Output of a DFT surrogate for possibly hypothetical materials.

ML-r²SCAN+rVV10 gives two-layer HgSe2 (remark: this method failed a lab check) a work of separation of 0.366 J/m². ML-r²SCAN+rVV10 gives two-layer Pb3As2Se6 (remark: this method failed a lab check) a work of separation of 0.333 J/m². ML-r²SCAN+rVV10 predicts that two-layer Ta2NiSe6 (remark: this method failed a lab check) has a work of separation of 0.336 J/m². ML-r²SCAN+rVV10 gives two-layer LaLiP2Se6 (remark: this method failed a lab check) a work of separation of 0.242 J/m². ML-r²SCAN+rVV10 gives bilayer SrCl2O4 (remark: this method failed a lab check) a work of separation of 0.317 J/m². ML-r²SCAN+rVV10 predicts that two-layer NaPH2O2 (remark: this method failed a lab check) has a work of separation of 0.175 J/m². ML-r²SCAN+rVV10 gives two-layer GeSb2Se4 (remark: this method failed a lab check) a work of separation of 0.322 J/m². ML-r²SCAN+rVV10 gives two-layer TaPt2Te2 (remark: this method failed a lab check) a work of separation of 0.386 J/m². ML-r²SCAN+rVV10 gives two-layer ThTe2I2 (remark: this method failed a lab check) a work of separation of 0.214 J/m². ML-r²SCAN+rVV10 predicts that two-layer SnSeS3 (remark: this method failed a lab check) has a work of separation of 0.255 J/m². ML-r²SCAN+rVV10 gives two-layer LaAsSe4 (remark: this method failed a lab check) a work of separation of 0.276 J/m². ML-r²SCAN+rVV10 gives two-layer Mn2SiTe4 (remark: this method failed a lab check) a work of separation of 0.314 J/m². ML-r²SCAN+rVV10 predicts that two-layer PtSiS3 (remark: this method failed a lab check) has a work of separation of 0.289 J/m². ML-r²SCAN+rVV10 gives two-layer CuF(OH) (remark: this method failed a lab check) a work of separation of 0.862 J/m². ML-r²SCAN+rVV10 gives two-layer Ti2AsTe2 (remark: this method failed a lab check) a work of separation of 0.371 J/m². ML-r²SCAN+rVV10 gives bilayer Ti2SbTe2 (remark: this method failed a lab check) a work of separation of 0.382 J/m². ML-r²SCAN+rVV10 gives two-layer TaO (remark: this method failed a lab check) a work of separation of 0.476 J/m². ML-r²SCAN+rVV10 gives bilayer Nb3SeAt7 (remark: this method failed a lab check) a work of separation of 0.263 J/m². ML-r²SCAN+rVV10 gives two-layer TaFeSe3 (remark: this method failed a lab check) a work of separation of 0.315 J/m². ML-r²SCAN+rVV10 gives two-layer NbOsTe4 (remark: this method failed a lab check) a work of separation of 0.374 J/m². ML-r²SCAN+rVV10 gives bilayer GaGeS (remark: this method failed a lab check) a work of separation of 0.253 J/m². ML-r²SCAN+rVV10 gives two-layer Cu2As4Te3Br2 (remark: this method failed a lab check) a work of separation of 0.317 J/m². ML-r²SCAN+rVV10 gives bilayer TiGeTe (remark: this method failed a lab check) a work of separation of 0.462 J/m². ML-r²SCAN+rVV10 gives two-layer CaPS3 (remark: this method failed a lab check) a work of separation of 0.203 J/m².